Learned estimates of DFT results for materials that may not exist (not simulated directly).

At the ML-HSE06 + SOC level, the junction between AlAs and AlAs1−xSbx (x = 0.125), strained to GaAs0.8125Sb0.1875 (001) (remark: this method failed a lab check) shows a hole barrier from the first layer into the second of -0.20 eV. According to ML-HSE06 + SOC, the junction between InxAl1−xAs (x = 0.75) and ZnS1−xTex (x = 0.75), strained to InP (001) (remark: this method failed a lab check) has a hole barrier from the first layer into the second of 0.11 eV. At the ML-HSE06 + SOC level, the junction between GaAs1−xPx (x = 0.1875) and InxAl1−xP (x = 0.375), strained to GaAs (001) (remark: this method failed a lab check) shows a hole barrier from the first layer into the second of 0.75 eV. At the ML-HSE06 + SOC level, the junction between AlSb and In0.4375Al0.5Ga0.0625As0.1875Sb0.8125, strained to InAs (001) (remark: this method failed a lab check) shows a hole barrier from the first layer into the second of -0.21 eV. At the ML-HSE06 + SOC level, the junction between AlxGa1−xAs (x = 0.625) and HgxZn1−xS (x = 0.3125), strained to GaAs (001) (remark: this method failed a lab check) shows a hole barrier from the first layer into the second of 0.82 eV. According to ML-HSE06 + SOC, the junction between GaAs1−xSbx (x = 0.25) and Al0.3125Ga0.6875As0.8125P0.1875, strained to Al0.6875Ga0.3125As (001) (remark: this method failed a lab check) has a hole barrier from the first layer into the second of 0.62 eV. At the ML-HSE06 + SOC level, MgS0.25Se0.75/In0.5Al0.1875Ga0.3125As0.5625P0.4375 on InP(110) (remark: this method failed a lab check) shows a hole barrier from the first layer into the second of -1.78 eV. At the ML-HSE06 + SOC level, the junction between AlxGa1−xAs (x = 0.1875) and AlP1−xSbx (x = 0.1875), strained to GaAs (110) (remark: this method failed a lab check) shows a hole barrier from the first layer into the second of 0.35 eV. According to ML-HSE06 + SOC, the junction between In0.1875Al0.8125As0.125Sb0.875 and AlSb, strained to InAs (001) (remark: this method failed a lab check) has a hole barrier from the first layer into the second of 0.05 eV. At the ML-HSE06 + SOC level, the junction between InP and In0.5625Al0.4375As0.75P0.25, strained to In0.375Al0.625As (001) (remark: this method failed a lab check) shows a hole barrier from the first layer into the second of -0.11 eV. According to ML-HSE06 + SOC, In0.125Ga0.875P/Ge on GaAs(001) (remark: this method failed a lab check) has a hole barrier from the first layer into the second of -0.87 eV. At the ML-HSE06 + SOC level, the junction between Zn0.625Cd0.375S0.9375Te0.0625 and AlxGa1−xAs (x = 0.0625), strained to GaAs (001) (remark: this method failed a lab check) shows a hole barrier from the first layer into the second of -1.10 eV. At the ML-HSE06 + SOC level, the junction between ZnS1−xTex (x = 0.25) and InxGa1−xP (x = 0.625), strained to GaAs (001) (remark: this method failed a lab check) shows a hole barrier from the first layer into the second of -0.19 eV. At the ML-HSE06 + SOC level, AlAs/AlAs0.0625P0.9375 on GaP(001) (remark: this method failed a lab check) shows a hole barrier from the first layer into the second of 0.67 eV. According to ML-HSE06 + SOC, the junction between ZnxMg1−xS (x = 0.125) and InxAl1−xAs (x = 0.1875), strained to GaAs (001) (remark: this method failed a lab check) has a hole barrier from the first layer into the second of -2.16 eV. According to ML-HSE06 + SOC, In0.3125Al0.6875Sb/InAs0.875Sb0.125 on AlAs0.8125P0.1875(001) (remark: this method failed a lab check) has a hole barrier from the first layer into the second of 0.43 eV. At the ML-HSE06 + SOC level, In0.5625Ga0.4375P/Al0.8125Ga0.1875As on ZnTe(001) (remark: this method failed a lab check) shows a hole barrier from the first layer into the second of 0.02 eV. According to ML-HSE06 + SOC, In0.125Al0.8125Ga0.0625N/Al0.3125Ga0.6875N on GaN(0001) (remark: this method failed a lab check) has a hole barrier from the first layer into the second of -0.20 eV. At the ML-HSE06 + SOC level, the junction between MgS0.4375Se0.375Te0.1875 and AlAs1−xSbx (x = 0.4375), strained to AlP0.8125Sb0.1875 (001) (remark: this method failed a lab check) shows a hole barrier from the first layer into the second of -1.58 eV. According to ML-HSE06 + SOC, the junction between InxGa1−xP (x = 0.4375) and ZnS1−xSex (x = 0.0625), strained to GaAs (001) (remark: this method failed a lab check) has a hole barrier from the first layer into the second of 0.77 eV. At the ML-HSE06 + SOC level, the junction between ZnxCd1−xSe (x = 0.5625) and Al0.5Ga0.5As0.625Sb0.375, strained to InP (001) (remark: this method failed a lab check) shows a hole barrier from the first layer into the second of -1.04 eV. According to ML-HSE06 + SOC, GaAs/In0.125Ga0.875As0.75P0.25 on GaAs(001) (remark: this method failed a lab check) has a hole barrier from the first layer into the second of 0.07 eV. According to ML-HSE06 + SOC, the junction between InxGa1−xAs (x = 0.375) and InxAl1−xP (x = 0.25), strained to GaAs (001) (remark: this method failed a lab check) has a hole barrier from the first layer into the second of 0.97 eV. At the ML-HSE06 + SOC level, the junction between GaAs and Si1−xGex (x = 0.65625), strained to GaAs (001) (remark: this method failed a lab check) shows a hole barrier from the first layer into the second of -0.31 eV. According to ML-HSE06 + SOC, the junction between In0.375Al0.625As0.875Sb0.125 and AlAs0.3125P0.1875Sb0.5, strained to In0.25Al0.75Sb (001) (remark: this method failed a lab check) has a hole barrier from the first layer into the second of -0.03 eV. At the ML-HSE06 + SOC level, the junction between InxGa1−xAs (x = 0.75) and Al0.25Ga0.75As0.6875P0.3125, strained to InP (001) (remark: this method failed a lab check) shows a hole barrier from the first layer into the second of 0.09 eV. According to ML-HSE06 + SOC, the junction between AlxGa1−xAs (x = 0.125) and In0.125Al0.8125Ga0.0625As0.625P0.25Sb0.125, strained to GaAs (110) (remark: this method failed a lab check) has a hole barrier from the first layer into the second of 0.18 eV. According to ML-HSE06 + SOC, the junction between Al0.1875Ga0.8125As0.8125P0.1875 and Al0.25Ga0.75As0.8125Sb0.1875, strained to In0.625Ga0.375P (110) (remark: this method failed a lab check) has a hole barrier from the first layer into the second of -0.23 eV. According to ML-HSE06 + SOC, the junction between AlAs1−xSbx (x = 0.8125) and GaAs1−xSbx (x = 0.6875), strained to In0.9375Al0.0625As (001) (remark: this method failed a lab check) has a hole barrier from the first layer into the second of -0.45 eV. According to ML-HSE06 + SOC, GaSb/In0.6875Al0.1875Ga0.125As on InAs(001) (remark: this method failed a lab check) has a hole barrier from the first layer into the second of 0.61 eV. At the ML-HSE06 + SOC level, the junction between GaP and InP, strained to GaAs (001) (remark: this method failed a lab check) shows a hole barrier from the first layer into the second of 0.00 eV. At the ML-HSE06 + SOC level, the junction between AlAs1−xPx (x = 0.1875) and AlxGa1−xP (x = 0.375), strained to AlAs0.9375P0.0625 (001) (remark: this method failed a lab check) shows a hole barrier from the first layer into the second of -0.13 eV.